| Compound | Symmetry | Functional | Energy offset of the second conduction band from the first [eV] |
|---|---|---|---|
| orthorhombic zinc dysprosium indium sulfide (ZnDyInS4) | Imma, no. 74 | ML-r²SCAN | 0.5 |
| orthorhombic TlMgP3O9 | Pbcm, no. 57 | ML-r²SCAN | 0.1 |
| orthorhombic cadmium strontium calcium fluoride (CdSrCaF6) | Pna21, no. 33 | ML-r²SCAN | 0.9 |
| trigonal beryllium zinc selenide (BeZn4Se5) | P3m1, no. 156 | ML-r²SCAN | 0.5 |
| rhombohedral Al2GeSiTe6 | R-3, no. 148 | ML-r²SCAN+rVV10 | 0.3 |
| K2Sb2Mo3WO16 | P-1 | ML-r²SCAN | 0.0 |
| triclinic O30H32S2 | P-1, no. 2 | ML-r²SCAN+rVV10 | 1.8 |
| cubic potassium hexaiodoplatinate | Fm-3m, no. 225 | ML-r²SCAN+rVV10 | 1.3 |
| rhombohedral RbNa2TaAgAsCl12 | R3, no. 146 | ML-r²SCAN+rVV10 | 0.1 |
| monoclinic LaEuH18C10N4O16 | C2, no. 5 | ML-r²SCAN | 0.2 |
| Rb2Fe2HfTe4 | C222 | ML-r²SCAN+rVV10 | 0.3 |
| triclinic yttrium magnesium vanadium oxide (YMg3V4O12) | P1, no. 1 | ML-r²SCAN | 0.1 |
| Ba4Bi2As11IrO26 | P-1 | ML-r²SCAN | 0.1 |
| trigonal LaPaHg3MoO10 | P31, no. 144 | ML-r²SCAN | 0.3 |
| hexagonal lithium calcium oxide (Li6CaO4) | P63mc, no. 186 | ML-r²SCAN | 0.4 |
| monoclinic Cs2RbLi3In2F12 | C2/c, no. 15 | ML-r²SCAN | 1.0 |